Output of a DFT surrogate for possibly hypothetical materials

ML-r2SCAN run on GdAlPb intermetallic (space group No. 10) finished: energetic preference for ferromagnetism over the lowest-lying alternative ordering = -11 meV per magnetic atom